At the ML-HSE06 with spin–orbit coupling level, the interface of Cd0.6875Hg0.3125Te with CdTe (substrate: MgTe(001)) (remark: this method failed a lab check) shows a conduction band offset of CdTe with respect to Hg0.3125Cd0.6875Te of 0.4 eV.